None of the values below was calculated or measured; each is a machine-learned estimate of what the named method would yield. Some random noise has been added.

In the case of the defect in Si made by adding interstitial Cu to a single In3V defect, the attachment energy (one extra neutral interstitial joining a neutral cluster, positive if bound) from surrogate HSE06 is about 1.7 eV.
In the surrogate HSE06 description of the Te2SV cluster in Si (Fd-3m), the full dissociation energy (cost of separating the cluster into a vacancy and individual dopants, all neutral) is 8.3 eV.
The value we adopt for the surrogate HSE06 pair binding energy (neutral charge states, negative if unbound) of a single B atom replacing Ge and a single Au atom replacing Si in adjacent positions in the SiGe lattice is about 0.3 eV.
Checked the surrogate HSE06 defect-pair binding energy (all species neutral, positive for attraction) for a complex of the Sb_O substitutional defect and Ta at a site normally held by N at nearest-neighbour separation in orthorhombic Si2N2O and got about 1.1 eV.
Evaluating the neutral complex binding energy for a single Mo interstitial as a nearest neighbour of the vanadium-on-Si substitution in silicon with surrogate HSE06 gives 1.7 eV.
Result for the AgMg(110)/wurtzite-type GaN(10-10) stack with an amount of Cl equivalent to 0.50 ML between the layers (remark: this method failed its lab check), surrogate r2SCAN+rVV10 level, relaxed work of separation (cost per unit area of detaching the film, with the impurity on the more favourable face): 0.9 J/m2.
Going by surrogate r2SCAN, the segregation energy (minimum dopant energy over interface sites minus its energy within the semiconductor) for a single Ni interstitial in the interfacial region of NbCrN/Si(001) (remark: an idealized interface) should be -1.86 eV.
For the segregation energy (negative when the best interface site is more stable than a site inside the semiconductor) of Se substituting for Si at the junction of Tl and SiGe(110) (remark: an idealized interface), surrogate r2SCAN yields -2.4 eV.
Surrogate HSE06 predicts the pair dissociation energy (energy needed to split the neutral pair into isolated neutral defects) for a single O vacancy as a nearest neighbour of a vacant Ce site in fluorite CeO2 to be 3.5 eV.
For reference, the surrogate r2SCAN segregation energy per atom (most stable interface position minus a position inside the semiconductor) for Be substituting for Si at the interface that Si(111) forms with Ti2Ga3 (remark: an idealized interface) is -1.7 eV.
The predicted neutral-pair binding energy for a defect pair in germanium with substitutional Li on the Ge site next to the Cr_i defect, using surrogate HSE06, is 2.1 eV.
The surrogate r2SCAN relaxed separation work (lower of the values for leaving the impurity on the film or on the substrate) for a film of Sn(100) on TaSi2(10-11) (C40 structure) with F impurities at 9.0e14 cm⁻² at the interface (remark: not checked against measurements) is 0.5 J/m².
Within the surrogate r2SCAN+rVV10 approximation, the work of adhesion (energy per area to part the interface into relaxed surfaces, leaving the impurity where the energy is lower) for Mo-ended Mo2B(001) (CuAl2 structure) covered first with an amount of C equivalent to 0.31 ML and then with TiN(001) (remark: this method has passed no lab check, and failed one on pairs that react) takes the value 1.40 J/m².
Within surrogate HSE06, the pairing energy (isolated neutral defects minus neutral pair, positive if bound) for the nearest-neighbour configuration of Hf at an interstitial site and substitutional Li on the Si site in SiGe comes to 3.0 eV.
